ML estimates for real and hypothetical materials (not calculations)

ML-r2SCAN gives BaLaNbO₅ (P4/nmm) (for T = 300 K) a monoisotopic lattice thermal conductivity of 2.36 W/(m K).
ML-r2SCAN gives Gd₃NbTcRhO₁₁ (Ia3̄) a directionally averaged lattice thermal conductivity κl at room temperature for a monoisotopic composition (Peierls–Boltzmann equation, r2SCAN) of 3.4 W/(m K).